Estimates from a network trained on simulations for possibly hypothetical materials:

[ML-HSE06+SOC] Al0.75Ga0.25As0.5625P0.4375/AlAsP (81.25% P), (001) orientation, at the in-plane lattice constant of GaAs (remark: this method failed a lab check): valence-band edge of Al0.75Ga0.25As0.5625P0.4375 above that of AlAs0.1875P0.8125 = 0.27 eV
[ML-HSE06, on the structure from r²SCAN+rVV10] BiNaTe2 (space group P3m1, No. 156): high-frequency dielectric constant (HSE06) = 12.0
[ML-r²SCAN+rVV10 with HSE06 band edges] Ga2SbSe4 (space group P4/nnc), interstitial H (remark: further charges may be stable): ε(0/-) − E_v = 1.42 eV
[ML-r²SCAN with HSE06 band edges] BaAc2ZnTe5 (space group I4/mcm, No. 140), Ti_Zn, in the growth environment that most promotes this defect (remark: further charges may be stable): formation energy (E_F = E_g/2) = 0.55 eV
[ML-r²SCAN] Mg3Ir2Ga (space group Fd-3m, No. 227): bulk resistivity at room temperature = 43.1 μΩ·cm
[ML-r²SCAN+U+rVV10] GeMn3I8 (space group C2/m, No. 12): estimated bandgap energy = 2.54 eV
[ML-r²SCAN] Ca3In13 (space group Amm2): plasma frequency = 4.65 eV
[ML-r²SCAN+rVV10] V3Sn3Sb7P3 (space group P1, No. 1): α_V/3 at room temperature = 8.9 ppm/K
[ML-r²SCAN+U] Ba6Sr4Mg2Ga2OsTa2W3Se30 (space group Immm, No. 71): static dielectric constant ε_0 = 18.9
[ML-r²SCAN] TaV on amorphous ZrO2 with 2 O/nm² between them (remark: a learned potential made the glass; this method failed a lab check): metal gate effective work function = 3.85 eV
[ML-r²SCAN+rVV10] LaAl3Te2S4 (space group P21/c), neutral Al vacancy, Al-rich: ΔE_f = 4.14 eV
[ML-r²SCAN] CsRe(VO4)2 (space group P-3, No. 147), Va_O^0, O-rich: ΔE_f = 4.27 eV
[ML-r²SCAN] Nb3Bi3Te8S2(0001) surface (space group R-3m, No. 166): r²SCAN adsorption energy of H = 0.40 eV
[ML-r²SCAN+U] YScCu2O5 (space group Pm, No. 6): heat of formation = -2.51 eV per atom
[ML-r²SCAN] Cs3TlSb2 (space group C2/m), (101) surface: E_vac − E_VBM = 2.52 eV
[ML-HSE] Li3GaAl2O6(201) surface (space group C2/m, No. 12), from the bulk band edges: E_vac − E_VBM = 7.22 eV
[ML-r²SCAN] Pd2PrTe (space group P21/c): G-modulus = 25.2 GPa
[ML-r²SCAN+rVV10] Pt(111) on Ta-ended Ta2N(0001) (ε-Fe2N structure) (remark: this method failed a lab check): interfacial work of separation = 6.21 J/m²
[ML-r²SCAN+rVV10] a-(La2O3)0.6(ZrO2)0.224(HfO2)0.176 (remark: a learned potential made the glass): volumetric mass density = 6.47 g/cc
[ML-HSE06+SOC] GaAs0.875Sb0.125/In0.1875Al0.5Ga0.3125As on GaAs0.5625Sb0.4375(110) (remark: this method failed a lab check): conduction-band edge of In0.1875Al0.5Ga0.3125As above that of GaAs0.875Sb0.125 = 0.40 eV
[ML-r²SCAN] Ni5Pd4Pt (space group P4/mmm, No. 123): heat of formation = 0.01 eV per atom
[ML-r²SCAN+rVV10] Sr2Th6Co3IrSe4 (space group Fmmm, No. 69): bulk modulus B = 76 GPa
[ML-r²SCAN with HSE06 band edges] Ta2Si contact on Ga2AsP(110) (remark: this method failed a lab check): E_c − E_F at the interface = 0.93 eV
[ML-GGA-PBEsol] Ta4B3 (space group P63/mmc): estimated bandgap energy = 0.00 eV